Estimates, from a fitted model

Columns: ML-estimated electron effective mass [m0]; ML-estimated forbidden gap [eV]; ML-estimated volume per atom [Å³]; ML-estimated shear modulus [gigapascals]
Tl2S3 = 0.391 1.67 25.8 10.0
Ca3N1.8O0.2 = 0.346 1.93 17.97 42.9
SnCdSb2 = 0.0188 0.09 33.9 18.5
Al2Cd2Se5 = 0.183 2.56 25.0 18.6
Cd3N2 = 0.0484 0.41 15.48 41.5
Li6ZnSe4 = 0.309 3.47 18.70 25.3
K3Al2In3As6 = 0.176 1.34 27.1 18.1